Machine-learning estimates, not calculations

We ran ML-r2SCAN+rVV10 on P4/nmm BaZrN$_{2}$ (001) with a Pmna PdP$_{2}$O$_{6}$ (010) overlayer and found that its work of separation is 1.2 J/m2.